Estimates for ideal, clean interfaces

surrogate r2SCAN+rVV10 gives R-3m CdCl2(0001) on Fm-3m Cs2TeBr6(111) an ideal work of separation of 0.2 J m⁻².
surrogate r2SCAN+rVV10 predicts that Co (10-10) (P63/mmc) on CaGa2As2 (10-14) (R-3m) (remark: this method failed a lab check: work of separation) has an ideal work of separation of 2.3 J m⁻².
surrogate r2SCAN+rVV10 predicts that Cr3Si (100) (Pm-3n) on SrAgP (10-14) (P63/mmc) (remark: this method failed a lab check: work of separation) has an ideal work of separation of 1.94 J m⁻².
surrogate r2SCAN+rVV10 gives MgSiN2 (100) with a RuAl (110) overlayer (remark: this method failed its lab check) an ideal work of separation of 2.22 J m⁻².
surrogate r2SCAN+rVV10 predicts that YPt2 (110) (Fd-3m) on SiO2 (10-10) (P3221) (remark: this method failed a lab check: work of separation) has an ideal work of separation of 2.81 J m⁻².
surrogate r2SCAN+rVV10 predicts that Pnma Ba3GeO(010) on P63mc GaN(11-20) has an ideal work of separation of 1.11 J m⁻².
surrogate r2SCAN+rVV10 gives MnPd (110) (P4/mmm) on Lu (0001) (P63/mmc) an ideal work of separation of 3.35 J m⁻².
surrogate r2SCAN+rVV10 predicts that Zr (0001) (P63/mmc) on ThO2 (110) (Fm-3m) (remark: this method failed a lab check: work of separation) has an ideal work of separation of 1.55 J m⁻².